Machine-learning estimates, not calculations

{"compound": "Pnma Sb2Se3(101) on Fd-3m ZnGa2O4(100)", "method": "ML-predicted r²SCAN+rVV10", "work of separation [J/m²]": 0.88}
{"compound": "Bi2GeTe4(0001) on hexagonal CdSe(11-20)", "method": "ML-predicted r²SCAN+rVV10", "work of separation [J/m²]": 0.21}
{"compound": "NiTe2(0001) on HfSiO4(100)", "method": "ML-predicted r²SCAN+rVV10", "remark": "this method failed a lab check: work of separation", "work of separation [J/m²]": 0.35}
{"compound": "HfSi(210) on CuTe(001)", "method": "ML-predicted r²SCAN+rVV10", "work of separation [J/m²]": 0.76}
{"compound": "Ima2 Sr2In2O5(100) on Pnma SrH2(001)", "method": "ML-predicted r²SCAN+rVV10", "work of separation [J/m²]": 2.22}
{"compound": "Sr(111)/InTaO4(−111) (wolframite structure)", "method": "ML-predicted r²SCAN+rVV10", "remark": "this method failed a lab check: a work of adhesion's change between two substrates", "work of separation [J/m²]": 2.58}
{"compound": "CuAl(001) on cubic CdSe(100)", "method": "ML-predicted r²SCAN+rVV10", "remark": "this method failed a lab check: work of separation", "work of separation [J/m²]": 1.21}
{"compound": "TaAs(103) on VB(010)", "method": "ML-predicted r²SCAN+rVV10", "work of separation [J/m²]": 3.66}
{"compound": "La(001)/KMgF3(110) (cubic perovskite structure)", "method": "ML-predicted r²SCAN+rVV10", "remark": "this method failed a lab check: a work of adhesion's change between two substrates", "work of separation [J/m²]": 0.68}
{"compound": "NbSe2(0001) on Cs2O(10-14)", "method": "ML-predicted r²SCAN+rVV10", "remark": "this method failed a lab check: work of separation", "work of separation [J/m²]": 0.64}
{"compound": "Pd(100) on NaI(100)", "method": "ML-predicted r²SCAN+rVV10", "remark": "this method failed a lab check: work of separation", "work of separation [J/m²]": 0.92}
{"compound": "Pd5B2(100) on HgIn(11-20)", "method": "ML-predicted r²SCAN+rVV10", "work of separation [J/m²]": 2.56}